Within ML-r2SCAN+rVV10 and r2SCAN, ScAl4Sb5 (space group Imm2) is found to have a highest electromechanical coupling constant K² (thickness mode) of 0.08 %.
Within ML-r²SCAN, MgNb2In2O9 (space group P21) is found to have a highest electromechanical coupling constant K² (thickness mode) of 7.08 %.
Within ML-r2SCAN+U and HSE06, ErCrO4 (space group I4122) is found to have a highest electromechanical coupling constant K² (thickness mode) of 0.00 %.
LaCoPdO6 (space group P312) was studied in ML-r2SCAN+U and HSE06, where its highest electromechanical coupling constant K² (thickness mode) equals 0.24 %.